Properties predicted by machine learning (not calculations):

We ran ML-r²SCAN+rVV10 on caesium tellurate (Pma2) and found that its estimated smallest same-k valence-to-conduction gap with SOC is 3.62 eV.

We ran ML-r²SCAN+rVV10 on Rb2Ce2SnS6 (C2/m) and found that its estimated smallest same-k valence-to-conduction gap with SOC is 0.49 eV.

When C15H10At2ClHgN3O (P-1) is calculated with ML-r²SCAN+rVV10, the estimated smallest same-k valence-to-conduction gap with SOC is 1.62 eV.

When CsSn2H2Br3 (P213) is calculated with ML-r²SCAN+rVV10, the estimated smallest same-k valence-to-conduction gap with SOC is 2.63 eV.

We ran ML-GW (G₀W₀@r²SCAN) on Mg15AuHf8O32 (P1) and found that its estimated smallest same-k valence-to-conduction gap with SOC is 3.03 eV.

When TiVCl4 (P2/c) is calculated with ML-HSE06, the estimated smallest same-k valence-to-conduction gap with SOC is 2.68 eV.

We ran ML-r²SCAN+rVV10 on ordered K0.75Rb2.25P2Br9 (P-4) and found that its estimated smallest same-k valence-to-conduction gap with SOC is 2.11 eV.

When Na3MgAg4Bi9TeO24 (P-1) is calculated with ML-GW (G₀W₀@r²SCAN), the estimated smallest same-k valence-to-conduction gap with SOC is 2.75 eV.

We ran ML-r²SCAN+rVV10 on Pt2TeS3 (C2/m) and found that its estimated smallest same-k valence-to-conduction gap with SOC is 0.82 eV.

When BaSiBr2 (R3m) is calculated with ML-HSE06, the estimated smallest same-k valence-to-conduction gap with SOC is 1.71 eV.

When RbNa7La8CuPd7O24 (P1) is calculated with ML-HSE06, the estimated smallest same-k valence-to-conduction gap with SOC is 2.24 eV.

When CsKPtF6 (P312) is calculated with ML-HSE06, the estimated smallest same-k valence-to-conduction gap with SOC is 4.87 eV.

When K2PbIBrCl2 (I4mm) is calculated with ML-r²SCAN+rVV10, the estimated smallest same-k valence-to-conduction gap with SOC is 2.16 eV.

We ran ML-GW (G₀W₀@r²SCAN) on pyrochlore Tb2Hf2O7 (remark: 4f levels left out) and found that its estimated smallest same-k valence-to-conduction gap with SOC is 5.48 eV.

When Sr4Ga6WO16 (I-43m) is calculated with ML-GW (G₀W₀@r²SCAN), the estimated smallest same-k valence-to-conduction gap with SOC is 5.91 eV.

When BiPdTaO6 (P312) is calculated with ML-r2SCAN, the estimated smallest same-k valence-to-conduction gap with SOC is 1.15 eV.

When Sr12SiBi2BSb2As2 (P21/c) is calculated with ML-r²SCAN+rVV10, the estimated smallest same-k valence-to-conduction gap with SOC is 0.45 eV.

We ran ML-HSE06 on MgMoF8 (P4/mcc) and found that its estimated smallest same-k valence-to-conduction gap with SOC is 4.08 eV.

We ran ML-HSE06 on PAsS3 (Pnma) and found that its estimated smallest same-k valence-to-conduction gap with SOC is 2.32 eV.

We ran ML-r2SCAN on CsPrTe2O8 (P4/nnc) (remark: 4f levels left out) and found that its estimated smallest same-k valence-to-conduction gap with SOC is 2.59 eV.

We ran ML-HSE06 on Sn3TeSeS (P21/m) and found that its estimated smallest same-k valence-to-conduction gap with SOC is 0.93 eV.

When CdZn3S4 (Pmn21) is calculated with ML-HSE06, the estimated smallest same-k valence-to-conduction gap with SOC is 2.96 eV.

We ran ML-HSE06 on Cu2In2Te3S (C2) and found that its estimated smallest same-k valence-to-conduction gap with SOC is 0.85 eV.

We ran ML-GW (G₀W₀@r²SCAN) on CsTlTeCl6 (Fm-3m) and found that its estimated smallest same-k valence-to-conduction gap with SOC is 3.82 eV.